Values estimated by a neural network for real and hypothetical materials (not first-principles results)

Q: What does ML-DFT-r2SCAN give for the (001) surface plane of Ta$_{4}$Pt$_{5}$Rh [P2/m, #10]?
A: The r²SCAN adsorption energy of NH$_{3}$ is -1.0 eV.

Q: What does ML-DFT-r2SCAN give for NdAsSe [P1, #1]?
A: The static relative permittivity is 22.

Q: What does ML-r²SCAN+rVV10 give for (H$_{3}$O)$_{4}$ZrTaF$_{12}$ [P$\bar{1}$, #2]?
A: The bulk modulus is 18 GPa.

Q: What does ML-DFT-r2SCAN give for the interface between ScH$_{2}$ and GaSb(001)?
A: The specific interfacial energy is 0.5 J/m^2.

Task: estimate the ML model of a dielectric-dependent hybrid with spin–orbit coupling result for La0.5Bi0.5ScO3/SrZrO3 on Sr0.5Pb0.5TiO3(001) (remark: this method failed a lab check).
Answer: valence-band edge of La$_{0.5}$Bi$_{0.5}$ScO$_{3}$ above that of SrZrO$_{3}$ 1.3 eV

Q: What does ML-DFT-r2SCAN give for the (33-1) surface of CaHPO4·2H2O [Cc] (from the bulk band edges)?
A: The E$_{vac}$ − E$_{VBM}$ is 7.3 eV.

Q: What does ML-r²SCAN with HSE06's shift give for glassy Ta$_{0.9}$Al$_{0.06}$Zr$_{0.04}$O$_{2.42}$ (remark: a learned potential made the glass; this method failed a lab check)?
A: The estimated Tauc band gap is 4.7 eV.

Task: estimate the ML-r²SCAN+rVV10 result for glassy Ga$_{0.16}$Al$_{0.13}$Se$_{0.71}$ (remark: a learned potential made the glass).
Answer: Young modulus 24 GPa

Task: estimate the ML-r²SCAN+D3 result for glassy Ga$_{0.26}$Si$_{0.15}$Se$_{0.09}$S$_{0.5}$ (remark: a learned potential made the glass).
Answer: formation energy per atom -0.6 eV atom⁻¹

Q: What does ML-DFT-r2SCAN give for Sn in Au at 550 K?
A: The grain boundary segregation free energy is -0.3 eV.

Q: What does ML-r²SCAN+rVV10 give for the cubic AlP(110)/anti-Ruddlesden-Popper Ca$_{4}$P$_{2}$O(001) interface (remark: this method failed a lab check)?
A: The work of separation is 0.8 J/m^2.

Task: estimate the ML-DFT-r2SCAN result for CsInBr$_{4}$ [P$\bar{6}$2m, #189] (at 300 kelvin).
Answer: lattice contribution to thermal conductivity in the isotopically pure limit 0.25 W/m·K

Task: estimate the ML-r²SCAN+rVV10 with HSE06 band edges result for cubic GaN(100) on cubic InSb(100).
Answer: valence-band edge of GaN above that of InSb -1.9 eV

Q: What does ML-DFT-HSE06 give for the (011) surface plane of C$_{9}$H$_{17}$B$_{9}$FeO$_{2}$ [P$\bar{1}$, #2] (from the bulk band edges)?
A: The E$_{vac}$ − E$_{VBM}$ is 6.0 eV.

Task: estimate the ML-DFT-r2SCAN result for the (111) surface plane of Ra(HF$_{2}$)$_{2}$ [Fddd, #70].
Answer: surface energy 0.3 J/m^2

Q: What does ML-r²SCAN+rVV10 with HSE06 band edges give for a cubic Sc$_{3}$InN(110) contact on cubic Li$_{3}$Sb(111) (remark: this method failed a lab check)?
A: The n-type Schottky barrier is 0.3 eV.

Task: estimate the ML-r²SCAN+D4 result for the (011) surface plane of TiSbTe [Immm, #71].
Answer: surface energy 0.5 J/m^2

Task: estimate the ML-r²SCAN, quasi-harmonic to first order result for LuGeAlO$_{5}$ [P3$_{1}$, #144].
Answer: average linear CTE at room temperature (r2SCAN) 4 ppm/°C

Q: What does ML-r²SCAN+U give for Sr2Li2In2Ru2O11 [I4/mmm]?
A: The estimated electronic band gap is 1.0 eV.

Task: estimate the ML-DFT-r2SCAN result for TbNi4Ge [Cmmm].
Answer: electron-phonon resistivity at 300 K 16 micro-ohm cm

Task: estimate the ML-DFT-r2SCAN result for Ca(YBr$_{4}$)$_{3}$ [P6$_{3}$/m, #176] (remark: without LO-TO splitting).
Answer: highest phonon wavenumber at q = 0 (without LO–TO splitting) 217 1/cm

Q: What does ML-DFT-r2SCAN give for NaHf4N5 [Pmmm]?
A: The modulus of elasticity in shear is 152 GPa.

Q: What does ML-DFT-HSE06 give for Ba$_{7}$CaPt$_{2}$O$_{12}$ [R32, #155]?
A: The high-frequency dielectric constant is 4.2.

Q: What does ML-r²SCAN+rVV10 give for 2L-V$_{3}$FeSe$_{8}$ (remark: this method failed a lab check)?
A: The work of separation is 0.36 J/m^2.